Estimates, from a fitted model

Columns: ML-estimated band gap [electron-volts]; ML-estimated shear modulus G [GPa]; ML-estimated melting temperature T_m [K]; ML-estimated dielectric constant ε_∞
Cd3Bi2(SeCl4)2, 2.90 12 776 4.90
Ba<sub>3</sub>Sc<sub>2</sub>Cu<sub>2</sub>Se<sub>5</sub>S<sub>2</sub>, 1.67 31 1587 6.8
F<sub>4</sub>SeW, 3.06 9 490 3.10
ZnC<sub>2</sub>(SO)<sub>2</sub>, 3.41 12 635 3.56
Ag3SbS2I2, 2.05 6.9 737 6.7
Mn<sub>0.21</sub>Cd<sub>0.79</sub>Se, 2.06 15 1371 6.1
Rb<sub>2.7</sub>Cs<sub>0.3</sub>BiO<sub>3</sub>, 3.09 11 965 3.23
KLi2SbS4, 2.79 11 902 4.20
Ca<sub>2</sub>GdInS<sub>5</sub>, 2.66 29 1549 5.8
NiIF, 2.71 16 1105 4.22
ZnGeN1.95P0.05, 3.03 100 1736 5.1
Sr<sub>3</sub>Cr<sub>2</sub>WO<sub>9</sub>, 1.88 100 2324 5.1
ZnAl<sub>0.95</sub>Ga<sub>1.05</sub>O<sub>4</sub>, 5.44 90 1996 3.32
CsNbW<sub>0.99</sub>Sb<sub>0.01</sub>O<sub>6</sub>, 3.43 46 1580 4.27
Be<sub>3</sub>As<sub>2</sub>, 1.33 55 1766 9.3
Na<sub>0.85</sub>K<sub>0.15</sub>InSe<sub>2</sub>, 2.66 20 1100 6.2